Estimated by a model fitted to DFT

Compound; Symmetry; System; Theory; Complex binding energy (La_Hf[1-] + Nb_Hf[3-] ⇌ (La_Hf-Nb_Hf)[4-], energy cost of separating the pair) [eV]
HfO2; Pca21; La on Hf's site next to Nb on Hf's site; ML-estimated DFT-HSE06; -0.04